Estimated by a model fitted to DFT

According to ML-predicted r2SCAN+rVV10, Pd₂B(110)/BiNbO₄(010) (remark: this method failed a lab check: work of separation) has an interface separation energy of 0.83 J m⁻².
According to ML-predicted r2SCAN+rVV10, Tl(0001) on VSi-ended V3Si(001) (A15 structure) (remark: this method has passed no lab check, and failed one on pairs that react) has a work of interfacial separation per unit area of 1.89 J m⁻².
At the ML-predicted r2SCAN+rVV10 level, cubic GeTe(110)/SnTe(100) shows an interface separation energy of 0.4 J m⁻².
According to ML-predicted r2SCAN+rVV10, ScS(100)/Zr₃Te(100) has an interface separation energy of 1.45 J m⁻².
At the ML-predicted r2SCAN+rVV10 level, ScNi₂(110)/WSi₂(001) shows an interface separation energy of 4.47 J m⁻².
According to ML-predicted r2SCAN+rVV10, KLaTe₂(0001)/InTaO₄(010) has an interface separation energy of 0.28 J m⁻².
According to ML-predicted r2SCAN+rVV10, the Ba(110)–RhSi(110) interface (remark: this method has passed no lab check, and failed one on pairs that react) has a work of interfacial separation per unit area of 2.07 J m⁻².
According to ML-predicted r2SCAN+rVV10, HfIr₃(110)/PtSi(100) has an interface separation energy of 4.75 J m⁻².
According to ML-predicted r2SCAN+rVV10, Cu₆Sn₅(001)/HfTe₃(001) has an interface separation energy of 0.8 J m⁻².
At the ML-predicted r2SCAN+rVV10 level, the Re(0001)–Ti-terminated Ti₅Si₃(0001) interface (remark: this method has passed no lab check, and failed one on pairs that react) shows a work of interfacial separation per unit area of 4.06 J m⁻².
According to ML-predicted r2SCAN+rVV10, InSe(0001) [P6₃/mmc]/KNdTe₂(10-11) has an interface separation energy of 0.18 J m⁻².
According to ML-predicted r2SCAN+rVV10, BeO(11-20)/CaMg₂Bi₂(10-11) has an interface separation energy of 0.39 J m⁻².